1. Os(0001)/YAlO3(001): ML-r2SCAN+rVV10 with HSE06 band edges barrier height ΦBn 3.67 eV
2. Ru(0001)/ZrO2-terminated BaZrO3(001): ML-r2SCAN+rVV10 with HSE06 band edges barrier height ΦBn 1.79 eV
3. Cu(111) on LiGaO2(100) (β-NaFeO2 structure): ML-r2SCAN+rVV10 with HSE06 band edges barrier height ΦBn 1.95 eV
4. Cu(111)/LiF(110): ML-r2SCAN+rVV10 with HSE06 band edges barrier height ΦBn 6.15 eV
5. Ni(111) on ZnO(11−20) (wurtzite structure): ML-r2SCAN+rVV10 with HSE06 band edges barrier height ΦBn 0.20 eV
6. Pd(111)/anatase-type TiO2(001): ML-r2SCAN+rVV10 with HSE06 band edges barrier height ΦBn 0.67 eV
7. Zn(0001) on Li2CO3(001) (zabuyelite structure): ML-r2SCAN+rVV10 with HSE06 band edges barrier height ΦBn 3.57 eV
8. Pt(111)/LiGaO2(100): ML-r2SCAN+rVV10 with HSE06 band edges barrier height ΦBn 2.29 eV
9. AgMg(110)/Mg2SiO4(100): ML-r2SCAN+rVV10 with HSE06 band edges barrier height ΦBn 2.48 eV
10. Ni(111)/LaScO3(100): ML-r2SCAN+rVV10 with HSE06 band edges barrier height ΦBn 2.43 eV
11. Al3Sc(111) on Sn-ended SrSnO3(010) (orthorhombic perovskite structure): ML-r2SCAN+rVV10 with HSE06 band edges barrier height ΦBn 0.18 eV
12. AgMg(110) on SnO(001) (litharge structure): ML-r2SCAN+rVV10 with HSE06 band edges barrier height ΦBn -0.36 eV
13. Na(110)/corundum-type Al2O3(11−20): ML-r2SCAN+rVV10 with HSE06 band edges barrier height ΦBn 2.29 eV
14. NiAl(110)/WO3(010): ML-r2SCAN+rVV10 with HSE06 band edges barrier height ΦBn -0.10 eV
15. Hf(0001)/Si2N2O(110): ML-r2SCAN+rVV10 with HSE06 band edges barrier height ΦBn 3.35 eV
16. Re(0001) on YOF(0001) (rhombohedral oxyfluoride structure): ML-r2SCAN+rVV10 with HSE06 band edges barrier height ΦBn 2.97 eV
17. Cu(001) on CaWO4(001) (scheelite structure): ML-r2SCAN+rVV10 with HSE06 band edges barrier height ΦBn 1.06 eV
18. Al(111)/MgTiO3(0001): ML-r2SCAN+rVV10 with HSE06 band edges barrier height ΦBn 0.86 eV
19. Cu(001)/Y2Si2O7(111): ML-r2SCAN+rVV10 with HSE06 band edges barrier height ΦBn 2.36 eV
20. Pd(001)/TeO2(100): ML-r2SCAN+rVV10 with HSE06 band edges barrier height ΦBn 2.12 eV
21. Pd(111) on Sb2O3(100) (valentinite structure): ML-r2SCAN+rVV10 with HSE06 band edges barrier height ΦBn 1.61 eV
22. Cu(001)/BaWO4(101): ML-r2SCAN+rVV10 with HSE06 band edges barrier height ΦBn 2.44 eV
23. Zr(0001)/NaTaO3(120): ML-r2SCAN+rVV10 with HSE06 band edges barrier height ΦBn -0.07 eV
24. Ga(010)/baddeleyite-type HfO2(111): ML-r2SCAN+rVV10 with HSE06 band edges barrier height ΦBn 1.72 eV
25. CuPd(110) on Si2N2O(010) (sinoite structure): ML-r2SCAN+rVV10 with HSE06 band edges barrier height ΦBn 4.47 eV
26. K(110)/BeO(11−20): ML-r2SCAN+rVV10 with HSE06 band edges barrier height ΦBn 3.15 eV
27. Hf(0001)/MgGa2O4(001): ML-r2SCAN+rVV10 with HSE06 band edges barrier height ΦBn 0.65 eV
28. Nb(110)/MgF2(101): ML-r2SCAN+rVV10 with HSE06 band edges barrier height ΦBn 2.70 eV
29. Ta(110) on LaInO3(100) (orthorhombic perovskite structure): ML-r2SCAN+rVV10 with HSE06 band edges barrier height ΦBn 0.65 eV
30. Ni(111)/ZrO2-terminated BaZrO3(001): ML-r2SCAN+rVV10 with HSE06 band edges barrier height ΦBn 1.85 eV
31. Al(111) on LiNbO3(11−20) (lithium niobate structure): ML-r2SCAN+rVV10 with HSE06 band edges barrier height ΦBn 0.59 eV
32. Ta(110)/ZnAl2O4(001): ML-r2SCAN+rVV10 with HSE06 band edges barrier height ΦBn 1.91 eV